Machine-learning estimates for known or invented materials:

[ML-DFT-r2SCAN] CaZnO2 (space group R-3m), at 300 K: median free path (heat carriers) = 5.3 nm
[ML-DFT-r2SCAN] monoclinic Mg2 Pt3 Sr2 (space group C2/m): hydrostatic bulk modulus = 66 GPa
[ML-DFT-r2SCAN] NaNbTeO6 (space group R3): formation energy with spin-orbit coupling = -1.98 eV/atom
[ML-DFT-r2SCAN] tetragonal Ba7 Cu1 O7 S1 (space group I4/mcm): Young's modulus = 82 GPa